Predictions of a model fitted to DFT for materials that may not exist (not simulated directly).

ML-r²SCAN+rVV10 with HSE06 band edges run on Pnma PdSi(111) on R3m GeTe(11-20) (remark: this method failed a lab check) finished: Schottky barrier Φ_n = 0.65 eV